These calculated values have been blurred a little, so none is exact

Task: estimate the approximate HSE06 result for interstitial indium (In$_{i}$) diffusion in 4H-SiC (q=+1).
Answer: migration barrier (within the (0 0 1) plane) 3.75 eV

Q: What does approximate HSE06 give for the aluminum–vacancy complex (AlSn–VO) in rutile SnO$_2$?
A: The transition level below conduction band (+2/+1) is 2.25 eV.

Task: estimate the approximate HSE06 result for the carbon–lithium complex (CO–LiGa) in beta-Ga$_2$O$_3$ [C2/m, no. 12] (remark: C_O–Li_Ga(-1) has rearranged away from the named sites).
Answer: transition level above valence band (+2/-1) 3.24 eV

Q: What does approximate HSE06 give for N migration by the vacancy mechanism in C [Fd-3m] (diamond-cubic, on C's site, paired with a vacancy of C, charge -1, unpaired electrons: 2) (remark: If the spin changes on the way, to 0 unpaired electrons, the barrier in r2SCAN could be as low as 5.76 eV; If the spin changes on the way, to 0 unpaired electrons, the barrier in HSE06 could be as low as 6.05 eV, or lower if opposite spins part)?
A: The migration barrier (in all three dimensions) is 6.85 eV.

Q: What does approximate HSE06 give for the silicon–tin complex (SiGe–SnGe) in diamond-cubic Ge?
A: The binding energy (positive if they attract) (between neutral defects) is 0.15 eV.

Q: What does approximate r2SCAN give for Au migration by the interstitial mechanism in Sc2O3 [Ia-3] (bixbyite, charge +1)?
A: The migration barrier (in all three dimensions) is 1 eV.

Task: estimate the approximate r2SCAN result for migration of the Zn$_{Ir}$–V$_{Ir}$ pair in fcc Ir.
Answer: migration barrier (in all three dimensions) 2.22 eV

Q: What does approximate r2SCAN give for interstitial zirconium (Zr$_{i}$) diffusion in zinc blende GaP (q=0, unpaired electrons: 2)?
A: The migration barrier (in all three dimensions) is 1.27 eV.